Estimates, from a fitted model

# ML-estimated electron affinity [eV]; ML-estimated melting point [K]; ML-estimated Debye temperature θ_D [K]; ML-estimated modulus of rigidity [GPa]
Ba$_{0.9}$Co$_{0.1}$O is 0.93 1743 270 32.3
Cs$_3$MnF$_5$ is -0.25 913 200 12.7
Na5ReN4 is 0.77 1037 340 23.3
NI$_{0.78}$Br$_{0.22}$ is 4.38 361 120 5.3
TcTe$_2$ (technetium ditelluride) is 4.43 1353 190 24.6
ZrH6CNCl3 is 3.15 541 250 8.4
Zn1.13Sn0.87N2 is 4.18 1632 460 74
Ga$_{0.1}$Si$_{0.9}$ is 4.12 1197 530 55
Cl2O3 is 3.47 257 190 7.7
Br3H6MgNO (Pm-3m) is 2.03 571 240 9.8
Zr1.0094Sc0.0206Se2 is 5.13 1651 220 23.4
CsPt$_{0.5}$Au$_{0.5}$ is 1.38 856 100 7.2
Sr0.04Ba0.96O is 0.65 2143 290 35.9
K4PtBr6 is 2.94 764 140 7.0
CuNiAs$_4$C$_4$S$_4$ (Pbcn, no. 60) is 4.21 675 210 11.5
InSiS$_3$ is 4.45 1085 250 19.0
Mn$_{0.25}$Mg$_{0.75}$S (Fm$\bar{3}$m, no. 225) is 2.66 1825 460 45.0
Te$_3$Sb$_{0.3}$Bi$_{1.7}$ (R$\bar{3}$m, no. 166) is 4.58 859 160 19.2
CrEr$_3$Dy$_2$Te$_3$S$_6$ is 4.27 1657 230 30.8
TlEuSiS$_4$ is 4.21 1127 190 14.8
CBr is 2.94 574 170 6.4
ZrBr$_{3.18}$Cl$_{0.05}$ (P6$_3$/mcm, no. 193) is 4.62 799 140 8.4
F$_{1.98}$Br$_{0.02}$Xe is 4.87 377 140 7.0
BaNi$_2$GeSe$_4$ is 4.21 1223 230 22.4